Estimates, from a fitted model

For each compound: ML-estimated bulk modulus B [GPa]; ML-estimated thermal conductivity k [W/(cm K)]; ML-estimated Debye temperature [kelvin]; ML-estimated Vickers hardness [gigapascals]; ML-estimated average volume per atom [Å³ per atom]
Ba(AgO)2 = 67, 0.0111, 200, 2.42, 18.49
Sc2CoO4 (scandium cobalt oxide) = 180, 0.068, 600, 10.5, 11.65
YBe12 intermetallic = 110, 0.58, 1000, 12.7, 9.62
ErSBr = 26, 0.0268, 190, 1.81, 28.2
Nb2ZnC (niobium zinc carbide) = 180, 0.224, 470, 4.84, 14.35
Os12As5 (osmium arsenide) = 280, 0.097, 320, 9.0, 14.63
MnCa2AlO4F = 120, 0.0323, 540, 6.5, 11.97
Nd3Zn4CrFe4O16 = 160, 0.0369, 460, 7.1, 11.67